Machine-learning estimates, not calculations

- hexagonal MoC (10$\bar{1}$0) on a hexagonal ZrTe (10$\bar{1}$0) substrate: ML-predicted r2SCAN+rVV10 ideal work of separation 0.63 J/m²
- orthorhombic NiGe (001) on a cubic CoGa (110) substrate: ML-predicted r2SCAN+rVV10 ideal work of separation 2.46 J/m²
- cubic BaMoO$_{3}$ (100) on a cubic ThSe (100) substrate: ML-predicted r2SCAN+rVV10 ideal work of separation 3.35 J/m²
- orthorhombic Cu$_{3}$Ge (001) on an orthorhombic ZrPtGe (100) substrate: ML-predicted r2SCAN+rVV10 ideal work of separation 3.54 J/m²
- cubic HoTl (110) on an orthorhombic AlGaN$_{2}$ (010) [wurtzite (10-10)] substrate: ML-predicted r2SCAN+rVV10 (remark: this method failed a lab check: work of separation) ideal work of separation 2.42 J/m²
- Pm-3m TiIr3(111) on Fm-3m NdSb(100): ML-predicted r2SCAN+rVV10 ideal work of separation 2.66 J/m²
- Fm-3m Al(111) on Cmcm BaZnOS(010): ML-predicted r2SCAN+rVV10 (remark: this method failed a lab check: work of separation) ideal work of separation 0.55 J/m²
- cubic Na (111) on a cubic Cu$_{2}$O (111) substrate: ML-predicted r2SCAN+rVV10 (remark: this method failed a lab check: work of separation) ideal work of separation 1.21 J/m²
- P63/mmc Nb2AlC(10-10) on P42/nmc HfO2(101): ML-predicted r2SCAN+rVV10 (remark: this method failed a lab check: work of separation) ideal work of separation 1.27 J/m²
- orthorhombic SrRuO$_{3}$ (010) on a trigonal Ni$_{2}$In$_{3}$ (10$\bar{1}$0) substrate: ML-predicted r2SCAN+rVV10 ideal work of separation 2.25 J/m²
- cubic LiGa (111) on a trigonal SrMg$_{2}$Bi$_{2}$ (10$\bar{1}$1) substrate: ML-predicted r2SCAN+rVV10 (remark: this method failed a lab check: work of separation) ideal work of separation 0.66 J/m²
- cubic LiAlSi (100) on a rhombohedral KYS$_{2}$ (10$\bar{1}$4) substrate: ML-predicted r2SCAN+rVV10 ideal work of separation 1.2 J/m²